Surrogate-model predictions

ML-predicted HSE06 predicts that a Ti substitutional on Al paired with the Cu interstitial in α-Al2O3 (R-3c, rhombohedral) (remark: shallow levels aren't counted) has a transition level above valence band (0/-2) of 7.6 eV.

ML-HSE06 predicts that a C substitutional on N paired with a K substitutional on Ga in wurtzite GaN has a binding energy (positive if they attract) (Fermi level at the valence band's top) of 4.15 eV.

ML-estimated HSE06 gives a Be substitutional on Ga paired with a Te substitutional on As in ZB AsGa a binding energy (positive if they attract) (Be_Ga(-1) + Te_As(+1) → Be_Ga–Te_As(0)) of 0.48 eV.

surrogate HSE06 gives a Na substitutional on Hf paired with a Si substitutional on Hf in monoclinic HfO2 (P21/c, monoclinic) a binding energy (positive if they attract) (between neutral defects) of 1.48 eV.

ML-HSE06 predicts that antisite Sc on the O sublattice paired with an O monovacancy in cubic O3Sc2 has a binding energy (positive if they attract) (Sc_O(+3) + v_O(+2) → Sc_O–v_O(+5)) of -0.45 eV.

surrogate HSE06 predicts that a Zn substitutional on La paired with a Zr substitutional on La in A-type La2O3 has a binding energy (positive if they attract) (Zn_La(-1) + Zr_La(-1) → Zn_La–Zr_La(-2)) of 0.52 eV.

estimated HSE06 gives a Mg substitutional on Sn paired with a Zn substitutional on Sn in rutile O2Sn (P42/mnm, tetragonal) (remark: shallow levels aren't counted) a transition level above valence band (0/-1) of 1.08 eV.

ML-estimated r2SCAN predicts that Ta-vacancy-assisted migration of Ta-site Ga in Ta (Im-3m, cubic) (bcc) has a migration barrier of 0.95 eV.

ML-HSE06 gives Cr_i migration in HfO4Zr (Pc, monoclinic) (ordered ferroelectric, q=+2) a migration barrier of 2.42 eV.

estimated HSE06 gives an O monovacancy paired with an O monovacancy in rock-salt MgO a binding energy (positive if they attract) (v_O(+2) + v_O(+2) → v_O–v_O(+4)) of -1.38 eV.

ML-estimated HSE06 predicts that Nb migration by the vacancy mechanism in GeO2 (P42/mnm) (rutile, on Ge's site, paired with a vacancy of Ge, charge -3) has a migration barrier of 3.24 eV.

ML-HSE06 predicts that C on Si's site next to Na on Si's site in alpha-quartz SiO2 (P3221) (remark: shallow levels aren't counted) has a transition level above valence band (0/-1) of 2.14 eV.